Estimates for ideal, clean interfaces

Formula & Theory & Remark & Work of separation [J/m²] \\
\hline
HfIr$_{3}$(100)/ZnP$_{2}$(001) junction & ML-r2SCAN+rVV10 & this method failed a lab check: work of separation & 3.01 \\